Approximate values from a learned model for known or invented materials:

| crystal | symmetry | method | conduction-band effective mass along c [mₑ] |
|---|---|---|---|
| Cs3AcIBrCl4 | P-3m1 | ML-r2SCAN+rVV10 | 0.6 |